Task: estimate the ML-r²SCAN result for orthorhombic Ca2LaBi3Pd3 in Ibam.
Answer: fraction of incident sunlight absorbed by an opaque specimen 53.0 %

Task: estimate the ML-r²SCAN result for hexagonal Th2Ir3In2 in P-6m2.
Answer: fraction of incident sunlight absorbed by an opaque specimen 45.5 %

Q: What does ML-r²SCAN give for orthorhombic Ba2Sr2LaGaN3 in Cmmm?
A: The fraction of incident sunlight absorbed by an opaque specimen is 69.0 %.

Task: estimate the ML-r²SCAN+rVV10 result for tetragonal Hf2Zn3Sn3Se5 in P42.
Answer: fraction of incident sunlight absorbed by an opaque specimen 54.5 %

Q: What does ML-r²SCAN give for hexagonal AgBe4Bi in P-6m2?
A: The fraction of incident sunlight absorbed by an opaque specimen is 40.5 %.

Q: What does ML-r²SCAN give for tetragonal Al2Mn in I4/mmm?
A: The fraction of incident sunlight absorbed by an opaque specimen is 46.2 %.

Q: What does ML-r²SCAN give for Cr6SbAl in Pmm2?
A: The fraction of incident sunlight absorbed by an opaque specimen is 47.6 %.

Task: estimate the ML-r²SCAN result for tetragonal BaPd6Ga4 in P4/mmm.
Answer: fraction of incident sunlight absorbed by an opaque specimen 37.0 %

Q: What does ML-r²SCAN give for MnCrFeNi in R-3?
A: The fraction of incident sunlight absorbed by an opaque specimen is 41.6 %.

Task: estimate the ML-r²SCAN result for monoclinic La3Zn4B2 in C2/m.
Answer: fraction of incident sunlight absorbed by an opaque specimen 40.9 %

Q: What does ML-r²SCAN give for cubic K3Th20In14 in Pm-3m?
A: The fraction of incident sunlight absorbed by an opaque specimen is 36.2 %.

Task: estimate the ML-r²SCAN result for Sr2Pd8Te in Immm.
Answer: fraction of incident sunlight absorbed by an opaque specimen 44.1 %

Q: What does ML-r²SCAN give for hexagonal Tl2Cu2SbP in P-6m2?
A: The fraction of incident sunlight absorbed by an opaque specimen is 44.8 %.

Q: What does ML-r²SCAN give for orthorhombic LaIrY4 in Cmcm?
A: The fraction of incident sunlight absorbed by an opaque specimen is 43.1 %.

Q: What does ML-r²SCAN give for tetragonal CaBa4Pt5 in P4/mmm?
A: The fraction of incident sunlight absorbed by an opaque specimen is 50.4 %.

Q: What does ML-r²SCAN give for rhombohedral YRu2Ag in R-3m?
A: The fraction of incident sunlight absorbed by an opaque specimen is 36.1 %.

Task: estimate the ML-r²SCAN result for orthorhombic Mg5AuZn2 in Pbam.
Answer: fraction of incident sunlight absorbed by an opaque specimen 15.1 %

Task: estimate the ML-r²SCAN result for orthorhombic MnY2Ga4 in Immm.
Answer: fraction of incident sunlight absorbed by an opaque specimen 48.8 %

Task: estimate the ML-r²SCAN result for orthorhombic YAu3Sn in Cmcm.
Answer: fraction of incident sunlight absorbed by an opaque specimen 33.9 %

Task: estimate the ML-r²SCAN result for NbZn5 in F-43m.
Answer: fraction of incident sunlight absorbed by an opaque specimen 46.5 %

Q: What does ML-r²SCAN give for orthorhombic Th2P3Pt2WAu in Cmcm?
A: The fraction of incident sunlight absorbed by an opaque specimen is 50.3 %.

Task: estimate the ML-r²SCAN result for cubic Sr6Mg23In in Fm-3m.
Answer: fraction of incident sunlight absorbed by an opaque specimen 23.0 %

Task: estimate the ML-r²SCAN result for orthorhombic Mg2Pt4As3 in Cmce.
Answer: fraction of incident sunlight absorbed by an opaque specimen 41.9 %

Task: estimate the ML-r²SCAN result for cubic ScMgCuAu in F-43m.
Answer: fraction of incident sunlight absorbed by an opaque specimen 31.7 %

Q: What does ML-r²SCAN give for tetragonal ScAl8 in I4/mmm?
A: The fraction of incident sunlight absorbed by an opaque specimen is 19.5 %.

Q: What does ML-r²SCAN give for orthorhombic Ca2CuSn6 in Amm2?
A: The fraction of incident sunlight absorbed by an opaque specimen is 33.3 %.

Task: estimate the ML-r²SCAN result for tetragonal Ba3LaMg4 in P4/mmm.
Answer: fraction of incident sunlight absorbed by an opaque specimen 41.4 %

Task: estimate the ML-r²SCAN+U result for rhombohedral Li5Mn6O16 in R32.
Answer: fraction of incident sunlight absorbed by an opaque specimen 79.5 %

Q: What does ML-r²SCAN give for orthorhombic LaSAl4 in Cmcm?
A: The fraction of incident sunlight absorbed by an opaque specimen is 35.4 %.

Q: What does ML-r²SCAN give for tetragonal CaY2Al6 in I41/amd?
A: The fraction of incident sunlight absorbed by an opaque specimen is 40.6 %.

Task: estimate the ML-r²SCAN result for rhombohedral CaPdAu2 in R-3m.
Answer: fraction of incident sunlight absorbed by an opaque specimen 37.1 %

Q: What does ML-r²SCAN give for tetragonal Ca5Mg4Ge in P4/mmm?
A: The fraction of incident sunlight absorbed by an opaque specimen is 32.3 %.